These calculated values have been blurred a little, so none is exact.

When Pm-3m YPt3(100) on I4/mmm Bi2O2Se(101) (remark: this method failed a lab check: a barrier's change between two metals on one substrate) is treated with approximate r²SCAN+rVV10 with HSE06 band edges, the p-type Schottky barrier height is 2.06 eV.
Q: What is the approximate r²SCAN with HSE06 band edges p-type Schottky barrier height for ScIn3 on a 4H-SiC (000-1) substrate (remark: this method failed its lab check)? A: about 1.71 eV.
Evaluating the p-type Schottky barrier height for arsenic telluride (100) with a SrSn (001) overlayer (remark: this method failed a lab check: a barrier's change between two metals on one substrate) with approximate r²SCAN+rVV10 with HSE06 band edges gives 0.3 eV.
For a system consisting of triclinic HZO (101) [baddeleyite (-101)] with a scandium trialuminide (110) overlayer (remark: this method failed a lab check: a barrier's change between two metals on one substrate), the approximate r²SCAN+rVV10 with HSE06 band edges p-type Schottky barrier height is about 4.3 eV.
Approximate r²SCAN with HSE06 band edges | HfMo2 on AlGaAs2(110) (remark: this method failed its lab check) | p-type Schottky barrier height | about 1.42 eV
